Surrogate-model predictions

When a complex of a vacancy on the O sublattice and one W atom in place of a host In atom at nearest-neighbour separation in bixbyite In2O3 (space group Ia-3) is calculated with estimated HSE06 (remark: shallow levels aren't counted), the distance of the +3/+2 level below the conduction band is 0.31 eV.
We ran ML-predicted HSE06 on a nearest-neighbor pair of interstitial Cu and a V_O vacancy in rutile SnO2 (remark: shallow levels aren't counted) and found that its energy of the +3/+1 transition below the conduction band bottom is 1.08 eV.
When a nearest-neighbor pair of a F interstitial and P on the O site in alpha-quartz SiO2 (space group P3221) is calculated with estimated HSE06 (remark: shallow levels aren't counted), the ε(+4/+2) measured down from the conduction band edge is 7.39 eV.
We ran estimated HSE06 on Ta occupying one Si site with Ti substituting for Si as its nearest neighbour in 4H-SiC (space group P63mc) (remark: shallow levels aren't counted) and found that its distance of the +1/0 level below the conduction band is 0.98 eV.